Surrogate-model predictions

formula	system	method	E_b ((Y_{Si}–H_{i})^0 formed from Y_{Si}^- + H_{i}^+, positive if bound) [eV]
alpha-quartz SiO2	Y–H complex (Y_{Si}–H_{i})	surrogate HSE06 hybrid DFT	2.27